About these data: all values are estimated by a machine-learned model of the named method and are neither calculated nor measured. Some random noise has been added.

Method: ML-estimated r²SCAN; property: interfacial dopant segregation energy; structure: chromium at an interstitial site at the Si (100) face beneath a layer of Ir (remark: an idealized interface); value: -2.31 eV.
For a system consisting of an extra nickel atom between lattice sites placed at the Ti<sub>2</sub>Ga<sub>3</sub> (relaxed from COD 1522704)-on-Si (111) interface (remark: an idealized interface), the ML-estimated r²SCAN solute segregation energy (energy with the dopant at its preferred interface site less that with it in the semiconductor) is -1.5 eV.
The value we adopt for the ML-estimated r²SCAN interface segregation energy (lowest-energy interface site minus semiconductor bulk site) of platinum at an interstitial site at an interface site in the V/Si (110) stack (remark: an idealized interface) is -2.3 eV.
For a single sulfur atom replacing Si placed at the Sr-on-SiGe (100) interface (remark: an idealized interface), the best-site segregation energy expected from ML-estimated r²SCAN is -4.6 eV.
Within ML-estimated r²SCAN, the segregation energy for one nitrogen atom in place of a host Si atom at the boundary between SiGe (100) and a film of amorphous SrO (remark: an idealized interface; a learned potential made the glass) comes to -1.7 eV.
The ML-estimated r²SCAN functional places the solute segregation energy (energy with the dopant at its preferred interface site less that with it in the semiconductor) for Y<sub>5</sub>Ge<sub>3</sub> on Si (111) with an extra manganese atom between lattice sites at the interface (remark: an idealized interface) at -1.7 eV.
If you need the interfacial dopant segregation energy for one hafnium atom in an interstitial position at the interface between CoSi<sub>2</sub> and Si (111) (remark: an idealized interface), ML-estimated r²SCAN gives -1.48 eV.
The predicted dopant segregation energy (positive if the dopant prefers the semiconductor interior to every interface site) for the platinum interstitial at an interface site in the Be/Si (110) stack (remark: an idealized interface), using ML-estimated r²SCAN, is -3.4 eV.
